Machine-learning estimates, not calculations

Q: What does estimated r²SCAN+rVV10 give for Nb3Te4 (10-10) with a PdCu3 (100) overlayer?
A: The W_sep is 1.79 J/m2.

Q: What does estimated r²SCAN+rVV10 give for Li2O (111) with a NaBr (100) overlayer?
A: The W_sep is 0.25 J/m2.

Q: What does estimated r²SCAN+rVV10 give for La2O2S (0001) with a LuVO4 (100) overlayer?
A: The W_sep is 0.92 J/m2.

Q: What does estimated r²SCAN+rVV10 give for Fm-3m Ag(111) on Pnma ZrGe(010)?
A: The W_sep is 2.07 J/m2.

Task: estimate the estimated r²SCAN+rVV10 result for Fm-3m VH2(110) on P4/nmm BaZrN2(001) (remark: this method failed a lab check: work of separation).
Answer: W_sep 1.92 J/m2

Q: What does estimated r²SCAN+rVV10 give for Fm-3m BaSe(100) on Pm-3m Ca3PN(100)?
A: The W_sep is 0.77 J/m2.

Q: What does estimated r²SCAN+rVV10 give for Sc(0001) on B-ended ScB2(0001) (aluminium diboride structure) (remark: this method has passed no lab check, and failed one on pairs that react)?
A: The W_sep is 7.32 J/m2.

Task: estimate the estimated r²SCAN+rVV10 result for Sr3Ti2O7 (001) with a MgAl2Se4 (0001) overlayer.
Answer: W_sep 0.28 J/m2

Q: What does estimated r²SCAN+rVV10 give for TaAs2 (20-1) with a Hf5Si3 (0001) overlayer?
A: The W_sep is 2.97 J/m2.

Q: What does estimated r²SCAN+rVV10 give for Im-3m W(111) on Fddd TiGe2(010)?
A: The W_sep is 4.17 J/m2.

Task: estimate the estimated r²SCAN+rVV10 result for HfSiO4 (101) with a TbNiSb (110) overlayer.
Answer: W_sep 1.84 J/m2

Q: What does estimated r²SCAN+rVV10 give for the ZrO2 (100) (polar orthorhombic hafnia structure)–Ti (0001) interface (remark: this method failed a lab check: a work of adhesion's change between two substrates)?
A: The W_sep is 3.17 J/m2.

Q: What does estimated r²SCAN+rVV10 give for Pt (100) with a LaGa2 (10-12) overlayer?
A: The W_sep is 4.32 J/m2.

Q: What does estimated r²SCAN+rVV10 give for SrTiO3 (110) with a Ba2Nb5O9 (001) overlayer (remark: this method failed a lab check: work of separation)?
A: The W_sep is 1.13 J/m2.

Task: estimate the estimated r²SCAN+rVV10 result for Mo (110) with a LuMg (110) overlayer.
Answer: W_sep 3.48 J/m2

Q: What does estimated r²SCAN+rVV10 give for Ru (0001) with a Ga (100) overlayer?
A: The W_sep is 3.68 J/m2.

Task: estimate the estimated r²SCAN+rVV10 result for CoGa (110) with a NdCd (100) overlayer.
Answer: W_sep 2.86 J/m2

Q: What does estimated r²SCAN+rVV10 give for LaCuOS (102) with an AlB2-type YSi2 (10-10) overlayer (remark: this method failed a lab check: work of separation)?
A: The W_sep is 1.4 J/m2.

Task: estimate the estimated r²SCAN+rVV10 result for rhombohedral Ga2O3 (0001) with a Ta5N6 (0001) overlayer (remark: this method failed a lab check: work of separation).
Answer: W_sep 4.36 J/m2

Q: What does estimated r²SCAN+rVV10 give for RuB2 (100) with an YB12 (111) overlayer?
A: The W_sep is 4.61 J/m2.

Q: What does estimated r²SCAN+rVV10 give for Te2O5 (100) with a SrCaSi (001) overlayer?
A: The W_sep is 3.63 J/m2.

Q: What does estimated r²SCAN+rVV10 give for NiAs (10-11) with a K (100) overlayer?
A: The W_sep is 1.16 J/m2.

Task: estimate the estimated r²SCAN+rVV10 result for LaPb3 (110) with a HfSi (001) overlayer.
Answer: W_sep 1.81 J/m2

Task: estimate the estimated r²SCAN+rVV10 result for Ti (0001) with a HfB12 (110) overlayer.
Answer: W_sep 6.29 J/m2